Estimates, from a fitted model

ML-estimated volume per atom [Å³]
KNdCuO$_3$ = 14.88
Zr2Ag5F13 = 13.89
Sr$_3$InAl$_3$O$_9$ = 14.31
ZrRePO$_7$ = 14.21
Sr7Zr3SnB2S18 = 23.0
CeSiRu$_2$Ga = 17.77
Ba$_3$Nb$_2$ (P4$_2$/mnm) = 39.0
BSb$_2$Br$_2$H$_2$C$_6$ = 18.39
Ir0.2Ni0.8 = 11.63
LiGa(SiSe3)2 = 24.2
Dy$_2$Mo$_3$H$_2$S$_2$O$_{17}$ = 12.93
Ga0.37In1.63Se3 = 27.6
Ba$_2$CdSnSb$_4$S$_{11}$ = 25.6
KMnAlF$_6$ = 13.52
Pr$_2$SnSe$_5$ = 25.0
Hf$_3$Hg$_{11}$Se$_6$Br$_{18}$Cl$_2$ = 30.3
Yb0.98Cr0.02GeS = 21.1
ErPd4B = 14.75
Na$_2$Cu$_5$Ge$_4$O$_{14}$ = 12.09
Al$_6$H$_5$MnO$_8$ = 10.42
CsBa$_3$Eu$_3$Ge$_6$O$_{20}$ = 15.91
Sr$_{10}$La$_2$Al$_3$Tc$_2$O$_{10}$ = 20.6
CaV2Ni2O8 = 11.76
GeH$_3$Br = 17.41